Machine-learning estimates, not calculations

compound & theory & remark & work of separation W_sep [J/m2] \\
\hline
cubic TiC(100)/cubic Mg3NF3(100) & ML-estimated r2SCAN+rVV10 & this method failed a lab check: work of separation & 2.2 \\
β-Mo2N(001)/CaFe2O4-type SrIn2O4(001) & ML-estimated r2SCAN+rVV10 & this method failed a lab check: work of separation & 2 \\
hexagonal NbSi2(0001)/trigonal Ta2C(01-11) & ML-estimated r2SCAN+rVV10 & - & 3.9 \\
CsCl-type HoHg(110)/orthorhombic W2C(010) & ML-estimated r2SCAN+rVV10 & - & 3.6 \\